Estimates for ideal, clean interfaces

According to estimated r2SCAN+rVV10, P63/mmc La(0001) on I-42d MgGeP2(110) (remark: this method failed a lab check: work of separation) has a work of separation of 2.4 J/m².